All results below come from a machine-learned surrogate that estimates what the named method would give; none is a calculation or measurement. Some random noise has been added.

For one N atom in an interstitial position at an interface site in the Sr/Si (100) stack (remark: an idealized interface), the best-site segregation energy at the ML-estimated r2SCAN level of theory is -2.2 eV.
Entry for Ru at an interstitial site trapped by the Zn4V cluster in elemental silicon-I: ML-estimated HSE06 capture energy (drop in energy on adding one neutral interstitial to the neutral cluster) = 2.4 eV.
Method: ML-estimated r2SCAN; property: interface segregation energy; structure: Ti2Pd (relaxed from COD 1522585) on Ge (111) with interstitial Mo at the interface (remark: an idealized interface); value: -2.5 eV.
For one C atom in place of a host Si atom at the junction of IrO2 and Si (111) (remark: an idealized interface), the segregation energy (dopant energy at the best interface site minus that inside the semiconductor) at the ML-estimated r2SCAN level of theory is about -2.1 eV.
Using ML-estimated HSE06, we find that the pairing energy (neutral pair from neutral constituents, isolated defects minus complex) for a defect pair of Na at an interstitial site and Zn at an interstitial site in zinc blende aluminum arsenide is 0.6 eV.
The short answer is that the ML-estimated r2SCAN segregation energy (negative when the best interface site is more stable than a site inside the semiconductor) for the Zr interstitial at the interface that Si (110) forms with GdSi2 (remark: an idealized interface) is about -3.1 eV.
Method: ML-estimated r²SCAN+rVV10; property: relaxed work of separation (cost per unit area of detaching the film, with the impurity on the more favourable face); structure: Al3Sc (111) deposited over 0.65 ML of B on IrO2 (100) (remark: this method has passed no lab check, and failed one on pairs that react); value: 4.17 J/m².
The entry for RuAl (110) on SrHfO3 (001) with 0.56 ML of N between them (remark: not checked against measurements) records the ML-estimated r2SCAN work of separation (relaxed separated slabs minus the joined interface, per unit area, with the impurity on its preferred side) as about 1.2 J/m².
As for the complex formed by interstitial Ag and interstitial H in bromellite (beryllium oxide), the association energy (positive if bound) for neutral defects with ML-estimated HSE06 comes out at 1.3 eV.
